These calculated values have been blurred a little, so none is exact

Task: estimate the approximate HSE06 result for a substitutional aluminum impurity at the hafnium site paired with a substitutional lanthanum impurity at the zirconium site in hafnium zirconate (HfZrO₄) (Pc) (ordered alloy phase) (remark: the host may rearrange around Al_Hf–La_Zr(+1); a lower state of Al_Hf–La_Zr(+1) may be missing; Al_Hf–La_Zr(0) can rearrange into a lower defect; the host may rearrange around Al_Hf–La_Zr(0); Al_Hf–La_Zr can rearrange into a lower defect).
Answer: charge-state transition level (+1/0) referenced to the VBM 0.38 eV

Task: estimate the approximate HSE06 result for a substitutional oxygen impurity at the carbon site paired with a silicon vacancy in β-carborundum (remark: v_Si can rearrange into a lower defect).
Answer: complex binding energy for O_C⁺¹ + V_Si⁻¹ ⇌ (O_C-V_Si)⁰ (positive if bound) 4.35 eV